Estimated by a model fitted to DFT

| Formula | Symmetry | Case | Theory | Result |
|---|---|---|---|---|
| diamond cubic Si | Fd-3m | P in place of one Si atom paired with a Ni atom at an interstitial site | ML-HSE06 | binding energy for P_Si(+1) + Ni_i(0) → P_Si–Ni_i(+1) -0.08 eV |
| 3C-SiC | - | H interstitial directly beside an interstitial Be atom | estimated HSE06 | binding energy for E_F pinned at mid-gap 0.91 eV |
| quartz (SiO2) | P3221 | As-on-O substitution directly beside Ge occupying one Si site | ML-estimated HSE06 | binding energy (positive if they attract) (As_O(+3) + Ge_Si(0) → As_O–Ge_Si(+3)) 1.88 eV |
| diamond-cubic Ge | Fd-3m | B on Ge's site next to Mg on Ge's site | surrogate HSE06 | complex binding energy, B_Ge(-1) + Mg_Ge(-2) → B_Ge–Mg_Ge(-3) -0.39 eV |
| o-HfO2 | Pca21 | Br on the O site paired with substitutional Ta on the Hf sublattice | ML-predicted HSE06 | fixed-charge binding energy (q = -2) 1.25 eV |
| wurtzite AlN | - | sodium substituting for aluminum beside lithium in place of one aluminum atom | ML-predicted HSE06 | binding energy of the pair in charge state 0 1.46 eV |
| bulk hexagonal BN | - | P occupying one B site and one Se atom in place of a host N atom on neighbouring sites | ML-HSE06 | energy gain upon P_B(0) + Se_N(0) → P_B–Se_N(0) 2.24 eV |
| bixbyite In2O3 | - | nearest-neighbour pair of Mo on the In sublattice and an extra C atom between lattice sites | surrogate HSE06 | binding energy (positive if they attract) (Mo_In(+1) + C_i(+1) → Mo_In–C_i(+2)) 0.79 eV |
| α-GaN | - | Mo_Ga-P_N pair | ML-predicted HSE06 | binding energy for Mo_Ga(+3) + P_N(0) → Mo_Ga–P_N(+3) 0.26 eV |
| diamond | - | complex of substitutional Ge on the C sublattice and an extra, interstitial N atom | surrogate HSE06 | stabilization energy of the pair in Ge_C(0) + N_i(-1) → Ge_C–N_i(-1) 0.27 eV |
| InGaZnO4 | P2/m | complex of P at a Zn site and substitutional Si on the Ga sublattice, an ordered alloy | ML-estimated HSE06 | neutral-state association energy -0.11 eV |